{"formula": "non-crystalline Hf₀.₆₃Zr₀.₁₆Pb₀.₁₁Ba₀.₁Ox", "xc": "ML-r²SCAN with HSE06's shift", "remark": "a learned potential made the glass; this method failed a lab check", "predicted Tauc bandgap Eg [eV]": 4.46}
{"formula": "amorphous Al66Zr25Hf6N3 oxynitride with 46% N", "xc": "ML-r²SCAN with HSE06's shift", "remark": "a learned potential made the glass; this method failed a lab check", "predicted Tauc bandgap Eg [eV]": 3.73}
{"formula": "non-crystalline Zr₀.₇₅P₀.₂₅Ox", "xc": "ML-r²SCAN with HSE06's shift", "remark": "a learned potential made the glass; this method failed a lab check", "predicted Tauc bandgap Eg [eV]": 5.28}
{"formula": "non-crystalline tellurium zirconium oxide (Zr/(Te+Zr) = 0.4)", "xc": "ML-r²SCAN with HSE06's shift", "remark": "a learned potential made the glass; this method failed a lab check", "predicted Tauc bandgap Eg [eV]": 3.80}
{"formula": "amorphous Ge47S29Te19Ta5", "xc": "ML-r²SCAN with HSE06's shift", "remark": "a learned potential made the glass; this method failed a lab check", "predicted Tauc bandgap Eg [eV]": 0.64}
{"formula": "non-crystalline Si–Te–S (6 at.% Si, 38 at.% Te and 56 at.% S)", "xc": "ML-r²SCAN with HSE06's shift", "remark": "a learned potential made the glass; this method failed a lab check", "predicted Tauc bandgap Eg [eV]": 0.90}
{"formula": "amorphous Cu74Mg18Nb8 oxide", "xc": "ML-r²SCAN with HSE06's shift", "remark": "a learned potential made the glass; this method failed a lab check", "predicted Tauc bandgap Eg [eV]": 3.44}
{"formula": "amorphous Se45Zn30Sr25 oxide", "xc": "ML-r²SCAN with HSE06's shift", "remark": "a learned potential made the glass; this method failed a lab check", "predicted Tauc bandgap Eg [eV]": 4.32}